Estimated by a model fitted to DFT

When Fd-3m LaNi2(111)/P63/mmc Pt2Si3(0001) is calculated with ML-predicted r2SCAN+rVV10, the interfacial work of separation is 2.76 J/m^2.
When P4/nmm TmOI(001)/P63mc ZnO(11-20) is calculated with ML-predicted r2SCAN+rVV10, the interfacial work of separation is 0.47 J/m^2.
When P4/mmm NbIr(100)/Fm-3m Pd(111) is calculated with ML-predicted r2SCAN+rVV10, the interfacial work of separation is 4.79 J/m^2.
When Fd-3m ZrW2(110)/P63/mcm Hf5Si3(10-10) is calculated with ML-predicted r2SCAN+rVV10, the interfacial work of separation is 6.04 J/m^2.
We ran ML-predicted r2SCAN+rVV10 on F-43m YPtSb(100)/P4mm BaTiO3(100) and found that its interfacial work of separation is 1.31 J/m^2.
We ran ML-predicted r2SCAN+rVV10 on P63/mmc NiSb(10-10)/P-6m2 WC(11-20) and found that its interfacial work of separation is 2.76 J/m^2.
We ran ML-predicted r2SCAN+rVV10 on P21 HfZrO4(001) [ferroelectric hafnia (100)] on Fm-3m Rb2Te(110) and found that its interfacial work of separation is 0.52 J/m^2.
We ran ML-predicted r2SCAN+rVV10 on P4/nmm ZrSiS(001)/P4/nmm LaCuOS(001) (remark: this method failed a lab check: work of separation) and found that its interfacial work of separation is 0.9 J/m^2.
When a film of Be(0001) on Mo5Si3(101) is calculated with ML-predicted r2SCAN+rVV10 (remark: this method has passed no lab check, and failed one on pairs that react), the interfacial work of separation is 3.44 J/m^2.
We ran ML-predicted r2SCAN+rVV10 on Pm-3m Sr3SnO(100)/Fm-3m Al(100) and found that its interfacial work of separation is 1.37 J/m^2.
We ran ML-predicted r2SCAN+rVV10 on Fm-3m MgSe(100) on Pnma NaMgF3(010) and found that its interfacial work of separation is 0.94 J/m^2.
We ran ML-predicted r2SCAN+rVV10 on I41/amd YSi2(001)/Cmme Pb2OClF(010) (remark: this method failed a lab check: work of separation) and found that its interfacial work of separation is 0.65 J/m^2.
We ran ML-predicted r2SCAN+rVV10 on Fm-3m Cu(111)/Fd-3m Ge(100) (remark: this method failed a lab check: work of separation) and found that its interfacial work of separation is 2.11 J/m^2.
When Fm-3m GeTe(111)/P-3m1 SrMg2As2(0001) is calculated with ML-predicted r2SCAN+rVV10, the interfacial work of separation is 0.78 J/m^2.
When I4/mmm NbGa3(112)/Fd-3m LaNi2(110) is calculated with ML-predicted r2SCAN+rVV10, the interfacial work of separation is 2.96 J/m^2.
We ran ML-predicted r2SCAN+rVV10 on P-421m AgYTe2(001) on Fm-3m KCl(100) and found that its interfacial work of separation is 0.24 J/m^2.
We ran ML-predicted r2SCAN+rVV10 on Imma Zn2SnO4(001) [spinel (100)]/F-43m ZnTe(110) and found that its interfacial work of separation is 0.86 J/m^2.
We ran ML-predicted r2SCAN+rVV10 on Fm-3m HoS(100)/P63/mmc GaSe(0001) (remark: this method failed a lab check: work of separation) and found that its interfacial work of separation is 0.56 J/m^2.
When P42/mnm MnF2(101)/R-3m Ba3V2O8(0001) is calculated with ML-predicted r2SCAN+rVV10, the interfacial work of separation is 0.44 J/m^2.
We ran ML-predicted r2SCAN+rVV10 on a film of Au(111) on NiGe(111) (remark: this method has passed no lab check, and failed one on pairs that react) and found that its interfacial work of separation is 2.18 J/m^2.
When P4/mbm YB4(110)/P4/nmm LaCuOSe(101) is calculated with ML-predicted r2SCAN+rVV10 (remark: this method failed a lab check: work of separation), the interfacial work of separation is 2.25 J/m^2.
We ran ML-predicted r2SCAN+rVV10 on Im-3m Li(111)/Im-3m Ta(100) and found that its interfacial work of separation is 1.97 J/m^2.
We ran ML-predicted r2SCAN+rVV10 on P-3m1 Mg3Sb2(0001)/P21 Te2O5(100) and found that its interfacial work of separation is 2.95 J/m^2.
When a film of NiAl(110) on corundum-type Al2O3(01−12) is calculated with ML-predicted r2SCAN+rVV10 (remark: this method failed a lab check: a work of adhesion's change between two substrates), the interfacial work of separation is 1.19 J/m^2.
When P-4m2 InGaAs2(112) [zincblende (110)]/Fm-3m SrCl2(110) is calculated with ML-predicted r2SCAN+rVV10, the interfacial work of separation is 0.33 J/m^2.
We ran ML-predicted r2SCAN+rVV10 on P6/mmm NbB2(10-11) on P42/mnm TiO2(110) (remark: this method failed a lab check: work of separation) and found that its interfacial work of separation is 1.05 J/m^2.
We ran ML-predicted r2SCAN+rVV10 on P6/mmm TiB2(10-11) on Pa-3 PdAs2(110) and found that its interfacial work of separation is 2.33 J/m^2.
We ran ML-predicted r2SCAN+rVV10 on a film of Al3Sc(111) on B-terminated MgB2(0001) (remark: this method has passed no lab check, and failed one on pairs that react) and found that its interfacial work of separation is 4.12 J/m^2.
When Pm-3m LaPd3(110)/P6/mmm NbB2(0001) is calculated with ML-predicted r2SCAN+rVV10, the interfacial work of separation is 4.12 J/m^2.
When Fd-3m ZrW2(110) on P63/mcm Zr5Si3(10-10) is calculated with ML-predicted r2SCAN+rVV10, the interfacial work of separation is 5.64 J/m^2.
We ran ML-predicted r2SCAN+rVV10 on I4/mcm Mo2B(101)/P-421c Pd4Se(110) and found that its interfacial work of separation is 4.68 J/m^2.
We ran ML-predicted r2SCAN+rVV10 on Pnnm PtO2(010)/R-3m CsICl2(10-11) and found that its interfacial work of separation is 0.99 J/m^2.